Ca1 Cr1 H8 Zn2 (P-3m1)
functional: ML-HSE
predicted band gap: 0.0 eV

Cr3 La1 Mg2 S8 (P2/c), absolute temperature 300 K
functional: ML-r²SCAN
isotopically pure lattice thermal conductivity: 5 W/(m K)

diniobium carbide (P-3m1)
functional: ML-r²SCAN
bulk modulus: 230 GPa

non-crystalline Sn/In-doped Ga₂O₃ (15 cation % Sn and 9 cation % In)
functional: ML-r²SCAN
remark: a learned potential made the glass
static dielectric constant: 12

Pb2HgF6 (P-3)
functional: ML-r2SCAN+U+rVV10
bulk modulus: 75 GPa

Ni3PdTe8 (Pmma), (011) surface
functional: ML-RPBE
adsorption energy of N by RPBE: 2.2 eV

Ba3 Cs2 O1 (Pmmn)
functional: ML-r2SCAN, quasi-harmonic to first order
mean linear thermal expansion at 300 K by r2SCAN: 24 10⁻⁶/K

antimony (R-3m), dilute Rh impurity
functional: ML-r2SCAN+rVV10
heat of solution from its element: 0.2 eV

Cs1 Sc1 Se3 Zn1 (C2/m)
functional: ML-r2SCAN and r2SCAN+rVV10
static dielectric constant: 12

orthorhombic PbCl₂ (100)/tetragonal BaTiO₃ (100) interface
functional: ML-r2SCAN+rVV10 with HSE06 band edges
valence offset (film less substrate): 0.1 eV

ThSi2-type gadolinium disilicide
functional: ML-r²SCAN
remark: without LO-TO splitting
highest zone-center phonon frequency: 424 cm-1

amorphous Ge27As48Te25
functional: ML-r2SCAN with HSE06's shift
remark: a learned potential made the glass; this method failed a lab check
predicted Tauc gap: 0.6 eV

cubic PaN (100) with a tetragonal NbGa₃ (001) overlayer
functional: ML-r2SCAN+rVV10
remark: this method failed a lab check
work of separation: 2.6 J/m²

In1 W2 (Fmmm), (001)-oriented surface
functional: ML-RPBE
adsorption energy of H by RPBE: 0.2 eV

La2Rh2Al (C2/c), (110) surface
functional: ML-r²SCAN
work function: 2.4 eV

Li3 Mn1 O6 Sb1 (C2)
functional: ML-r2SCAN+U
formation energy: -2.1 eV/atom